Machine-learning estimates, not calculations

Crystal & Symmetry & System & Functional & Result \\
\hline
HfZrO$_4$ & Pc & manganese–zinc complex ($\mathrm{Mn_{Hf}}$–$\mathrm{Zn_{Hf}}$), alloy with ordered site occupancy & ML-predicted HSE06 & E$_{bind}$ (Fermi level in the middle of the gap, energy released on pairing) -0.05 eV \\
monoclinic HfO$_2$ & P2$_1$/c & yttrium–oxygen complex ($\mathrm{Y_{Hf}}$–$\mathrm{O_{i}}$) & surrogate HSE06 & E$_{bind}$ (neutral defects, energy released on pairing) 1.08 eV \\
Si & - & nitrogen–silicon complex ($\mathrm{N_{Si}}$–$\mathrm{Si_{i}}$) & ML-estimated HSE06 & E$_{bind}$ (Fermi level in the middle of the gap, energy released on pairing) 3.46 eV \\
InGaZnO4 & P2/m & Fe on Zn's site next to Y on In's site, an ordered alloy & ML-HSE06 & E$_{bind}$ (neutral defects, energy released on pairing) 0.1 eV \\
CaF$_2$ & Fm$\bar{3}$m & copper–rhenium complex ($\mathrm{Cu_{Ca}}$–$\mathrm{Re_{Ca}}$) & ML-predicted HSE06 & E$_{bind}$ ($\mathrm{Cu_{Ca}}$[−1] + $\mathrm{Re_{Ca}}$[+1] ⇌ ($\mathrm{Cu_{Ca}}$–$\mathrm{Re_{Ca}}$)[0], energy released on pairing) 0.9 eV \\
2H-WSe2 & P63/mmc & Ta on W's site next to interstitial F & surrogate HSE06 & E$_{bind}$ (Fermi level in the middle of the gap, energy released on pairing) -0.32 eV \\
4H-SiC & - & titanium–hydrogen complex ($\mathrm{Ti_{C}}$–$\mathrm{H_{i}}$) & surrogate HSE06 & E$_{bind}$ (Fermi level at the valence band maximum, energy released on pairing) 0.29 eV \\
GaAs & - & phosphorus–yttrium complex ($\mathrm{P_{Ga}}$–$\mathrm{Y_{Ga}}$) & surrogate HSE06 & E$_{bind}$ ($\mathrm{P_{Ga}}$[0] + $\mathrm{Y_{Ga}}$[0] ⇌ ($\mathrm{P_{Ga}}$–$\mathrm{Y_{Ga}}$)[0], energy released on pairing) 0.31 eV \\
theta-Al$_2$O$_3$ & - & aluminum–iron complex ($\mathrm{Al_{i}}$–$\mathrm{Fe_{i}}$) & estimated HSE06 & E$_{bind}$ ($\mathrm{Al_{i}}$[+1] + $\mathrm{Fe_{i}}$[0] ⇌ ($\mathrm{Al_{i}}$–$\mathrm{Fe_{i}}$)[+1], energy released on pairing) 0.78 eV \\
GaN & - & gallium–oxygen complex ($\mathrm{Ga_{i}}$–$\mathrm{O_{i}}$) & ML-estimated HSE06 & E$_{bind}$ (neutral defects, energy released on pairing) 2.78 eV \\
quartz (SiO$_2$) & P3$_2$21 & boron–nitrogen complex ($\mathrm{B_{Si}}$–$\mathrm{N_{i}}$) & estimated HSE06 & E$_{bind}$ ($\mathrm{B_{Si}}$[0] + $\mathrm{N_{i}}$[+1] ⇌ ($\mathrm{B_{Si}}$–$\mathrm{N_{i}}$)[+1], energy released on pairing) 2.95 eV \\
ZnO & - & carbon–zinc complex ($\mathrm{C_{O}}$–$\mathrm{Zn_{i}}$) & ML-predicted HSE06 & E$_{bind}$ ($\mathrm{C_{O}}$[−1] + $\mathrm{Zn_{i}}$[+2] ⇌ ($\mathrm{C_{O}}$–$\mathrm{Zn_{i}}$)[+1], energy released on pairing) 2.03 eV \\
β-Ga2O3 & C2/m & Ga on O's site next to interstitial F & estimated HSE06 & E$_{bind}$ ($\mathrm{Ga_{O}}$[−1] + $\mathrm{F_{i}}$[−1] ⇌ ($\mathrm{Ga_{O}}$–$\mathrm{F_{i}}$)[−2], energy released on pairing) 0.47 eV \\
zircon-type HfSiO$_4$ & - & beryllium–silicon complex ($\mathrm{Be_{Si}}$–$\mathrm{Si_{Hf}}$) & ML-predicted HSE06 & E$_{bind}$ ($\mathrm{Be_{Si}}$[−1] + $\mathrm{Si_{Hf}}$[0] ⇌ ($\mathrm{Be_{Si}}$–$\mathrm{Si_{Hf}}$)[−1], energy released on pairing) 0.93 eV \\
beta-Si$_3$N$_4$ & - & titanium–yttrium complex ($\mathrm{Ti_{Si}}$–$\mathrm{Y_{Si}}$) & ML-predicted HSE06 & E$_{bind}$ (neutral defects, energy released on pairing) 0.25 eV \\
AlAs & - & magnesium–nitrogen complex ($\mathrm{Mg_{Al}}$–$\mathrm{N_{As}}$) & surrogate HSE06 & E$_{bind}$ ($\mathrm{Mg_{Al}}$[−1] + $\mathrm{N_{As}}$[0] ⇌ ($\mathrm{Mg_{Al}}$–$\mathrm{N_{As}}$)[−1], energy released on pairing) 0.71 eV \\